# Neural-network predictions for possibly hypothetical materials (not first-principles results)

formula	space group	functional	result
MgFeSiO4	Pnma	ML-r2SCAN+U, with HSE06's ε∞	static relative permittivity 8
Pnma YCuS2(100)/Cmc21 Ag2GeS3(100) junction	-	ML-r2SCAN+rVV10 with HSE06 band edges	barrier height for holes going from YCuS2 to Ag2GeS3 0.1 eV